| Crystal | Space group | Method | Hole effective mass [m0] |
|---|---|---|---|
| CsSr(CO3)F | P-6m2 | ML-DFT (r2SCAN) | 2.90 |
| Y4Mn8Cd3SnO24 | Pmma | ML-r2SCAN+U | 1.99 |
| Rb2Cu2NpS4 | C2/m | ML-r2SCAN+rVV10 | 1.46 |
| Na2LiLaBr6 | R3 | ML-r2SCAN+rVV10 | 5.4 |
| BaSrFe2N3 | Pmn2_1 | ML-DFT (r2SCAN) | 2.97 |
| Li3CaMg2Fe3N6 | P2_1/c | ML-DFT (r2SCAN) | 2.30 |
| Zn2Mn3O8 | P6_3mc | ML-r2SCAN+U | 5.5 |
| Ba5In6O14 | Cmc2_1 | ML-DFT (r2SCAN) | 8.0 |
| Fr2SnCl6 | Fm-3m | ML-r2SCAN+rVV10 | 3.03 |
| RbLiZn8HgSe7S3 | P-1 | ML-r2SCAN+rVV10 | 0.97 |
| Ag2InAlSe4 | P-3 | ML-r2SCAN+rVV10 | 1.05 |
| C6H6S6 | P2_1/c | ML-r2SCAN+rVV10 | 3.15 |